In place of calculations or measurements, all entries below give a machine-learned model's estimate of what the named method would yield. Some random noise has been added.

For the segregation energy per dopant atom for a single carbon atom replacing Si at the interface between PdGa and Si(111) (remark: an idealized interface), the ML-predicted DFT-r2SCAN value is 0.52 eV.
For the pair binding energy (neutral defects, isolated defects minus complex) for a substitutional vanadium impurity paired with an interstitial N atom in α-germanium, the ML-predicted DFT-HSE06 value is about 3.1 eV.
Here the relaxed adhesion energy (work per area to split the interface, minimized over which surface keeps the impurity) for Ru(0001) on BaSO4(100) with a sheet density of 9.1e14 oxygen atoms per cm² trapped beneath the film (remark: this method failed a lab check: a work of adhesion's change between two substrates) is given by ML-predicted r2SCAN+rVV10 as about 0.54 J m⁻².
When Ti-terminated Ti2AlN(0001) covered first with fluorine impurities at 3.0e14 cm⁻² and then with Tl(0001) (remark: this method has passed no lab check, and failed one on pairs that react) is treated with ML-predicted r2SCAN+rVV10, the work of separation after relaxation is about 1.51 J m⁻².
For an extra palladium atom between lattice sites held at a vacancy decorated with two B on adjacent substitutional sites in elemental silicon-I (remark: all defects neutral), we find the ML-predicted DFT-HSE06 binding energy of the added interstitial to be 3.8 eV.
Applied to Sn(100) on SnO(001) with 7.7e14 chlorine atoms per square centimetre where the two meet (remark: this method failed a lab check: a work of adhesion's change between two substrates), ML-predicted r2SCAN+rVV10 gives the relaxed work of separation (impurity left on the energetically preferred surface) as about 0.5 J m⁻².
The ML-predicted DFT-HSE06 sequential binding energy (energy with which the preformed neutral cluster holds one further neutral interstitial) for diamond-cubic Ge containing an interstitial aluminum atom attached to a vacancy with two In on neighbouring lattice sites is about 3.5 eV.
In ML-predicted DFT-HSE06, the binding energy of the complex (isolated defects minus complex) for neutral defects associated with As on O's site next to Na on Ti's site in anatase TiO2 (I41/amd) is 3.3 eV.
